# Values estimated by a neural network for materials that may not exist (not calculations)

formula & symmetry & functional & predicted band gap [eV] \\
\hline
Ti3O & I4_1/a & ML-DFT-r2SCAN & 0.0 \\
AgRhS4 & P21/c & ML-r²SCAN0 & 1.5 \\